Neural-network predictions for materials that may not exist (not simulated directly).

With ML-r2SCAN with HSE06 band edges, we obtain for the Ba vacancy in monoclinic barium metasilicate (BaSiO3) in C2/c, #15 (remark: further charges may be stable) an ε(0/1+) − Ev of 0.64 eV. Calculations on Zr substituting for La in triclinic Mo4La3O16F in P-1, #2 with ML-r2SCAN with HSE06 band edges (remark: further charges may be stable) yield an ε(0/1+) − Ev of 4.00 eV. Calculations on Br substituting for S in triclinic antimony trisulfide (Sb2S3) in P-1, #2 with ML-DD-RSH-CAM (remark: further charges may be stable) yield an ε(0/1+) − Ev of 1.84 eV. With ML-DFT-HSE06, we obtain for N substituting for S in rhombohedral Bi2Se2S in R3m, #160 (remark: further charges may be stable) an ε(0/1+) − Ev of 0.07 eV. Calculations on a Si-on-F antisite defect in monoclinic BaSiBO4F in Cc, #9 with ML-r2SCAN with HSE06 band edges (remark: further charges may be stable) yield an ε(0/1+) − Ev of 3.62 eV. Calculations on Y on Cu's site in CuCdAlTe3 in Cm with ML-DFT-HSE06 (remark: further charges may be stable) yield an ε(0/1+) − Ev of 1.16 eV. Calculations on Sn on In's site in ZnInGaO4 in Cmcm with ML-DD-RSH-CAM (remark: further charges may be stable) yield an ε(0/1+) − Ev of 4.11 eV. With ML-r2SCAN+rVV10 with HSE06 band edges, we obtain for F on O's site in C18H32CdN6O8 in C2 (remark: further charges may be stable) an ε(0/1+) − Ev of 3.32 eV.